Surrogate-model predictions

estimated r²SCAN+rVV10 run on P2_1 Te2O5(100) covered by P4_2/mnm RuO2(100) (remark: this method failed a lab check: work of separation) finished: work of separation W_sep = 1.84 J m-2
estimated r²SCAN+rVV10 run on Pd(001) deposited on ZnF2(110) (remark: this method failed a lab check: a work of adhesion's change between two substrates) finished: work of separation W_sep = 0.75 J m-2
estimated r²SCAN+rVV10 run on Cmcm YSi(010) on P42/mnm Ti2N(110) finished: work of separation W_sep = 2.04 J m-2
estimated r²SCAN+rVV10 run on I-42d CuBSe2(101) covered by C2/c Y2MoO6(100) finished: work of separation W_sep = 0.85 J m-2
estimated r²SCAN+rVV10 run on R-3m LiPb(11-20) covered by C2/m CoGe(110) finished: work of separation W_sep = 1.74 J m-2
estimated r²SCAN+rVV10 run on Pm-3m RuAl(111) on Pm-3m ZrIr3(111) finished: work of separation W_sep = 4.54 J m-2
estimated r²SCAN+rVV10 run on P4/mmm CoPt(101) covered by Fd-3m LuIr2(111) finished: work of separation W_sep = 4.25 J m-2
estimated r²SCAN+rVV10 run on Fd-3m Si(100) covered by P4/mmm BaNb7O9(001) (remark: this method failed a lab check: work of separation) finished: work of separation W_sep = 1.13 J m-2
estimated r²SCAN+rVV10 run on Im-3m V(100) covered by C2/c Cu6Sn5(001) finished: work of separation W_sep = 3.43 J m-2
estimated r²SCAN+rVV10 run on Fm-3m NdS(100) covered by Fm-3m Ag(110) finished: work of separation W_sep = 1.31 J m-2
estimated r²SCAN+rVV10 run on Ce(111) deposited on ZrSiO4(100) (remark: this method failed a lab check: a work of adhesion's change between two substrates) finished: work of separation W_sep = 1.62 J m-2
estimated r²SCAN+rVV10 run on I4/mmm La2O2Te(101) covered by Cmcm Pd3Te2(110) (remark: this method failed a lab check: work of separation) finished: work of separation W_sep = 0.97 J m-2
estimated r²SCAN+rVV10 run on Fd-3m LaRu2(100) covered by Im-3m Na(110) finished: work of separation W_sep = 1.26 J m-2
estimated r²SCAN+rVV10 run on Pm-3m CsBr(110) covered by R-3m HgIn(10-14) (remark: this method failed a lab check: work of separation) finished: work of separation W_sep = 0.34 J m-2
estimated r²SCAN+rVV10 run on Pm-3m VTc(110) on Fm-3m TaN(100) finished: work of separation W_sep = 3.87 J m-2
estimated r²SCAN+rVV10 run on Pnma LaYO3(100) covered by P-43m Cu3TaTe4(110) finished: work of separation W_sep = 0.9 J m-2